Surrogate-model predictions

a film of orthorhombic AlInN₂(110) [wurtzite (10-10)] on tetragonal Bi₂O₂Se(112) was studied in surrogate r2SCAN+rVV10, where its work of separation equals 1.83 J/m².
Within surrogate r2SCAN+rVV10, Fm-3m Th(111) on P63/mmc CrSb(0001) is found to have a work of separation of 2.46 J/m².
Within surrogate r2SCAN+rVV10, P-3m1 Hf2N2S(0001) on Fm-3m CaTe(100) is found to have a work of separation of 0.55 J/m².
Within surrogate r2SCAN+rVV10, Im-3m V(110) on P63/mcm Y5Ge3(0001) is found to have a work of separation of 2.95 J/m².